Machine-learning estimates, not calculations

α-MoB-type MoB(110) with a Sb(0001) overlayer by ML-predicted r2SCAN+rVV10 (remark: this method has passed no lab check, and failed one on pairs that react) -> work of separation 1.26 J/m²